formula  symmetry  functional  result
monoclinic CuC6O4N6H4  C2/m, monoclinic  ML-r2SCAN+rVV10  shear modulus 9.9 GPa
amorphous Ga29Sb35Se36  -  an ML model of a learned potential  density 5.25 g/cm³
hexagonal LuYO3  P6_3cm, hexagonal  ML-r2SCAN  predicted band gap 3.69 eV
tetragonal Ru2ZnGa2(210) surface  P4/mbm, tetragonal  ML-r2SCAN  surface energy 1.69 J/m²